README: all listed values are machine-learned estimates of what the stated method would give and should not be cited as calculations or measurements. Some random noise has been added.

At the ML-predicted HSE06 level, the E_b for neutral defects (isolated defects minus complex) for the (F_O–Nb_i) defect complex in zirconium silicate (I41/amd) is about -0.6 eV.
Based on ML-predicted HSE06, the binding energy (positive if they attract) (between neutral defects) for a vacancy of W next to interstitial Mn in 2H-WSe2 (P63/mmc) is estimated at 4.2 eV.
ML-predicted HSE06 predicts the pair binding energy (positive means attraction) for neutral pair from neutral constituents for a Ga_{La}-F_{O} pair in A-La2O3 to be 0.4 eV.
For a ruthenium–silicon defect pair (Ru_Ti–Si_O) in rutile (titanium dioxide), the binding energy (positive if they attract) (between neutral defects) expected from ML-predicted HSE06 is 1.3 eV.
Turning to Cu substituting for Ce next to As substituting for Ce in fluorite cerium(IV) oxide, the ML-predicted HSE06 binding energy Eb (positive = bound) for neutral defects amounts to 2.15 eV.
In the case of the manganese-scandium pair (Mn_Cd–Scᵢ) in zinc-blende CdTe, the binding energy (positive if they attract) (between neutral defects) from ML-predicted HSE06 is 1.5 eV.
Q: What is the ML-predicted HSE06 pair binding energy for neutral pair from neutral constituents (energy released on pairing) for Pt on Mo's site next to Sb on S's site in 2H-MoS2 (P63/mmc)? A: 0.9 eV.
In the ML-predicted HSE06 description of the complex formed by Cr at an interstitial site and Cu at an interstitial site in 4H-silicon carbide, the E_bind (> 0 is attractive) for neutral defects is about 1.2 eV.
Modelling Mn$_{\mathrm{Sn}}$–Co$_{\mathrm{Sn}}$ in rutile stannic oxide (P4$_2$/mnm, tetragonal) with ML-predicted HSE06, one finds that the binding energy (neutral pair from neutral constituents, positive if bound) is 0.92 eV.
Method: ML-predicted HSE06; property: association energy (neutral pair from neutral constituents, positive if bound); structure: the (Ni_i + Ca_Si) complex in disilicon dinitride oxide (Si2N2O) (No. 36); value: 5.82 eV.
The predicted E_bind for neutral pair from neutral constituents (positive = bound) for Mg on Ga's site next to interstitial Al in β-Ga2O3 (C2/m), using ML-predicted HSE06, is 5.08 eV.
ML-predicted HSE06 | C on O's site next to interstitial O in ZrSiO4 (I41/amd) | E_bind for neutral defects (positive if bound) | about 3.34 eV
If you need the binding energy (positive if they attract) (between neutral defects) for W at an interstitial site adjacent to Fe replacing Ti in antiferrodistortive strontium titanate, ML-predicted HSE06 gives about 5.4 eV.
